{"compound": "tetragonal Na2Al4Zn2Se8S3", "space_group": "P-42m", "method": "ML-r2SCAN+rVV10 and r2SCAN", "longitudinal e_max [C/m²]": 0.16}
{"compound": "tetragonal AgAlSiSe4", "space_group": "I-4", "method": "ML-r2SCAN+rVV10 and r2SCAN", "longitudinal e_max [C/m²]": 0.17}
{"compound": "orthorhombic BaSrSiO4", "space_group": "P212121", "method": "ML-r²SCAN", "longitudinal e_max [C/m²]": 0.04}
{"compound": "rhombohedral Be2FeSbO6", "space_group": "R3", "method": "ML-r2SCAN+U and HSE06", "longitudinal e_max [C/m²]": 0.37}
{"compound": "monoclinic SrTiZr2O7", "space_group": "C2", "method": "ML-r²SCAN", "longitudinal e_max [C/m²]": 1.26}
{"compound": "triclinic ZnPtSb2O6", "space_group": "P1", "method": "ML-r²SCAN", "longitudinal e_max [C/m²]": 2.80}
{"compound": "trigonal MnCdS2", "space_group": "P3m1", "method": "ML-r²SCAN", "longitudinal e_max [C/m²]": 0.37}
{"compound": "orthorhombic MgMn2O3", "space_group": "Imm2", "method": "ML-r2SCAN+rVV10 and r2SCAN", "longitudinal e_max [C/m²]": 0.73}
{"compound": "tetragonal Ti3SnO8", "space_group": "I-42m", "method": "ML-r²SCAN", "longitudinal e_max [C/m²]": 2.08}
{"compound": "AgInSiTe4", "space_group": "I-4", "method": "ML-r2SCAN+rVV10 and r2SCAN", "longitudinal e_max [C/m²]": 0.16}
{"compound": "monoclinic SrAg2TiTe2S2", "space_group": "C2", "method": "ML-r2SCAN+rVV10 and r2SCAN", "longitudinal e_max [C/m²]": 0.53}
{"compound": "orthorhombic Cu2CaSiSe4", "space_group": "Pmn21", "method": "ML-r²SCAN", "longitudinal e_max [C/m²]": 0.38}
{"compound": "orthorhombic Cs3In8B3As6Se9", "space_group": "C2221", "method": "ML-r2SCAN and PBEsol+U", "longitudinal e_max [C/m²]": 0.11}
{"compound": "orthorhombic Ba5CaAl2O8F2", "space_group": "Fmm2", "method": "ML-r²SCAN", "longitudinal e_max [C/m²]": 0.28}
{"compound": "hexagonal Pr4NSe3Cl3", "space_group": "P63mc", "method": "ML-r²SCAN", "longitudinal e_max [C/m²]": 0.15}
{"compound": "Ga4SnO7", "space_group": "Pmn21", "method": "ML-r²SCAN", "longitudinal e_max [C/m²]": 0.99}
{"compound": "monoclinic SrZrGe2O7", "space_group": "C2", "method": "ML-r²SCAN", "longitudinal e_max [C/m²]": 0.81}
{"compound": "SrSi6N8", "space_group": "Imm2", "method": "ML-r²SCAN", "longitudinal e_max [C/m²]": 1.18}
{"compound": "cubic ordered Cd0.125Zn0.875S", "space_group": "F-43m", "method": "ML-r²SCAN", "longitudinal e_max [C/m²]": 0.13}
{"compound": "monoclinic RbLaGeSe4", "space_group": "P21", "method": "ML-r2SCAN+rVV10 and r2SCAN", "longitudinal e_max [C/m²]": 0.40}
{"compound": "cubic ordered Mg0.125Zn0.875Se", "space_group": "F-43m", "method": "ML-r²SCAN", "longitudinal e_max [C/m²]": 0.03}
{"compound": "monoclinic Mg2MoO4(SeO3)", "space_group": "P21", "method": "ML-r²SCAN", "longitudinal e_max [C/m²]": 0.47}
{"compound": "Ac3AlSe6", "space_group": "Cmc21", "method": "ML-r2SCAN+rVV10 and r2SCAN", "longitudinal e_max [C/m²]": 0.09}
{"compound": "Al4As2Se3", "space_group": "Cmc21", "method": "ML-r²SCAN", "longitudinal e_max [C/m²]": 0.15}
{"compound": "tetragonal YSc(AsO4)2", "space_group": "I-4m2", "method": "ML-r²SCAN", "longitudinal e_max [C/m²]": 0.21}
{"compound": "tetragonal Cu2SiO4", "space_group": "I-42d", "method": "ML-r²SCAN", "longitudinal e_max [C/m²]": 0.12}
{"compound": "tetragonal Lu2Hf2O7", "space_group": "P43212", "method": "ML-r²SCAN", "longitudinal e_max [C/m²]": 0.02}
{"compound": "orthorhombic KAl(SO4)F2", "space_group": "P212121", "method": "ML-r²SCAN", "longitudinal e_max [C/m²]": 0.08}
{"compound": "trigonal ordered CdTe0.8Se0.2", "space_group": "P3m1", "method": "ML-r²SCAN", "longitudinal e_max [C/m²]": 0.19}
{"compound": "FrBCl4", "space_group": "Pmn21", "method": "ML-r2SCAN+rVV10 and r2SCAN", "longitudinal e_max [C/m²]": 0.12}
{"compound": "orthorhombic CuCdSi3As5", "space_group": "C2221", "method": "ML-r2SCAN+rVV10 and r2SCAN", "longitudinal e_max [C/m²]": 0.08}
{"compound": "SrGa4Se7", "space_group": "Pc", "method": "ML-r2SCAN+rVV10 and r2SCAN", "longitudinal e_max [C/m²]": 0.39}